Estimates, from a fitted model

Al1.6Pt2.4 (space group Pm-3m) has an ML-estimated rigidity modulus of approximately 66 GPa.
Cd3Ga2Ge3O12 has an ML-estimated rigidity modulus of approximately 69 GPa.